compound & symmetry & theory & result \\
\hline
Cd3Ta4O12F2 & R-3m & ML-HSE & predicted band gap in the presence of spin-orbit coupling 4.34 eV \\
cubic Co$_2$Fe$_5$Pd$_5$ & F$\bar{4}$3m & ML-r²SCAN & calculated density 9.6 g cm⁻³ \\
Be3ZnTe4 & P3m1 & ML-r2SCAN+rVV10 & predicted direct band gap 2.39 eV \\
orthorhombic Ga$_5$Sb$_3$Te$_3$ & Pmm2 & ML-r2SCAN+rVV10 & elastic constant C$_{12}$ 12 GPa \\
monoclinic Ce$_4$Nd$_2$Rh$_6$Ru$_3$Sn$_3$ & C2/m & ML-r²SCAN & intensity reflection coefficient at 450 nm 52.8 % \\
tetragonal Ag$_4$AuZn$_4$ & I4/mmm & ML-r²SCAN & universal elastic anisotropy index 6.1 \\
tetragonal OUZr & P4/nmm & ML-r2SCAN+rVV10 & maximum local magnetic moment 1.83 μB \\
Ta5Ti5Si3B17 & P-31m & ML-r²SCAN & elastic constant C$_{13}$ 122 GPa \\